Neural-network predictions for possibly hypothetical materials (not calculations)

- AcTiO2N in Pc: ML-DD-RSH-CAM with spin-orbit coupling predicted band gap 2.8 eV
- CsGaUP2S8 in R-3c: ML-HSE06 predicted band gap 2.7 eV
- Al2SiO4F2 in P4_2/mnm: ML-HSE06 predicted band gap 8.0 eV
- SrY2S4 in Cmcm: ML-GW (G0W0 from r2SCAN) predicted band gap 2.9 eV
- KLi3Nb4O8 in P-3m1: ML-HSE06 predicted band gap 2.2 eV
- potassium fluoroselenite (KSeO2F) in P2_1/m: ML-HSE06 predicted band gap 4.8 eV
- NaCuReCl6 in P21/c: ML-HSE06 predicted band gap 2.3 eV
- RbTe2O6 in P-1: ML-HSE06 predicted band gap 2.8 eV
- SeP4 in P2_1/c: ML-HSE06 predicted band gap 1.4 eV
- FeH2As3O10 in Imm2: ML-HSE06 predicted band gap 4.2 eV
- Y3PaNb2N6 in C2/m: ML-HSE06 predicted band gap 0.0 eV
- Ba2HgSe2 in P4_2/mcm: ML-HSE06 predicted band gap 1.6 eV
- RbBaHfNbO6 in P4/nmm: ML-DD-RSH-CAM with spin-orbit coupling predicted band gap 4.6 eV
- Ba2SrBPO3 in P4_1: ML-HSE06 predicted band gap 2.5 eV
- TiTeH16C13O4 in C2: ML-HSE06 predicted band gap 3.4 eV
- Si3Te2 in R-3c: ML-HSE06 predicted band gap 0.4 eV
- Li2CaNpF8 in C2: ML-HSE06 predicted band gap 4.0 eV
- Hf8Mo4SbO20(PO4)7 in P1: ML-HSE06 predicted band gap 4.6 eV
- Ag2ZnSnSe2Mn2 in Pmn2_1: ML-HSE06 predicted band gap 0.5 eV
- LaVCoF in P4/nmm: ML-HSE06 predicted band gap 0.0 eV
- Ba2Pb(OH)6 in R-3: ML-G0W0 with spin-orbit coupling predicted band gap 5.0 eV
- SrTm(BiO3)F2 in P-62c: an ML model of an optimally tuned hybrid with spin-orbit coupling (remark: 4f levels left out) predicted band gap 4.5 eV
- CdMg4Se5 in I-4: ML-HSE06 with spin-orbit coupling predicted band gap 3.1 eV
- SrMoO4 in I41/amd: ML-HSE06 predicted band gap 5.4 eV
- C8H18N2O4 in C2/m: ML-DD-RSH-CAM with spin-orbit coupling predicted band gap 9.5 eV
- Be3Ga10B3As3O30 in P-1: ML-DD-RSH-CAM with spin-orbit coupling predicted band gap 6.6 eV
- CrGeO4 in Cmmm: ML-HSE06 predicted band gap 0.9 eV
- K2USnSe4 in P2/m: ML-HSE06 predicted band gap 1.7 eV
- As10H16Li4N2O10 in P-1: ML-HSE06 predicted band gap 4.1 eV
- SrBe2(NH3)2F6 in P-3: ML-HSE06 predicted band gap 8.7 eV
- Ra9Zr3Ag2Ru5O29 in I4mm: ML-HSE06 predicted band gap 1.2 eV
- GaNbO4 in P-421m: an ML model of an optimally tuned hybrid with spin-orbit coupling predicted band gap 4.0 eV